Surrogate-model predictions

ML-estimated HSE06 gives Te occupying one N site and an interstitial H atom on neighbouring sites in wurtzite GaN a neutral-state association energy of 1.75 eV.